Machine-learning estimates, not calculations

With surrogate DFT-HSE06, we obtain for the Mn_i–Cu_i center in elemental silicon-I a binding energy (positive if they attract) (Cu_i(+1) + Mn_i(+1) → Cu_i–Mn_i(+2)) of 0.1 eV.